Surrogate-model predictions

ML-r²SCAN+rVV10 gives a cobalt (0001) coating on tellurium dioxide (101) (remark: this method failed a lab check: a work of adhesion's change between two substrates) a reversible work per unit area to separate the interface into two free surfaces of 1.36 J m⁻².
ML-r²SCAN+rVV10 gives P6/mmm LaGa2(0001) on Pm-3m PdCu3(100) a work per unit area to separate the interface into two free surfaces of 3.09 J m⁻².
ML-r²SCAN+rVV10 predicts that L12 trinickel silicide (110) on a rhombohedral RbTmO2 (10-14) substrate (remark: this method failed a lab check: work of separation) has a work per unit area to separate the interface into two free surfaces of 1.82 J m⁻².
ML-r²SCAN+rVV10 predicts that zircon-type zirconium silicate (100) on a 4H-CdBr2 (0001) [4H polytype] substrate has a work per unit area to separate the interface into two free surfaces of 0.22 J m⁻².
ML-r²SCAN+rVV10 gives an indium (101) coating on TiAl-terminated Ti3AlN (001) (remark: this method has passed no lab check, and failed one on pairs that react) a reversible work per unit area to separate the interface into two free surfaces of 1.98 J m⁻².
ML-r²SCAN+rVV10 gives chalcopyrite silver gallium telluride (101) on a rhombohedral GST124 (0001) substrate a work per unit area to separate the interface into two free surfaces of 0.21 J m⁻².
ML-r²SCAN+rVV10 predicts that tetragonal iron platinum (001) on a tetragonal tin (110) substrate has a work per unit area to separate the interface into two free surfaces of 2.96 J m⁻².
ML-r²SCAN+rVV10 gives cubic hafnium carbide (100) on a monazite neodymium phosphate (010) substrate (remark: this method failed a lab check: work of separation) a work per unit area to separate the interface into two free surfaces of 0.84 J m⁻².
ML-r²SCAN+rVV10 gives P42/mnm MoO2(101) on P63/mmc BN(0001) (remark: this method failed a lab check: work of separation) a work per unit area to separate the interface into two free surfaces of 0.39 J m⁻².
ML-r²SCAN+rVV10 gives orthorhombic platinum monogermanide (101) on a hexagonal silicon nitride (10-10) substrate (remark: this method failed a lab check: work of separation) a work per unit area to separate the interface into two free surfaces of 2.36 J m⁻².
ML-r²SCAN+rVV10 predicts that cubic ZrRh3 (111) on a CaCu5-type YCo5 (0001) substrate has a work per unit area to separate the interface into two free surfaces of 4.33 J m⁻².
ML-r²SCAN+rVV10 predicts that D0a TaNi3 (010) on a cubic barium fluoride (110) substrate (remark: this method failed a lab check: work of separation) has a work per unit area to separate the interface into two free surfaces of 1.22 J m⁻².
ML-r²SCAN+rVV10 gives orthorhombic YGe3 (010) on a hcp osmium (10-10) substrate a work per unit area to separate the interface into two free surfaces of 4.48 J m⁻².
ML-r²SCAN+rVV10 predicts that rutile iridium oxide (110) on a rhombohedral thallium(I) oxide (0001) substrate (remark: this method failed a lab check: work of separation) has a work per unit area to separate the interface into two free surfaces of 1.04 J m⁻².
ML-r²SCAN+rVV10 gives orthorhombic Y3TaO7 (010) on a cubic argon (100) substrate a work per unit area to separate the interface into two free surfaces of 0.18 J m⁻².
ML-r²SCAN+rVV10 gives antifluorite potassium sulfide (111) on a hexagonal aluminum nitride (10-10) substrate a work per unit area to separate the interface into two free surfaces of 0.68 J m⁻².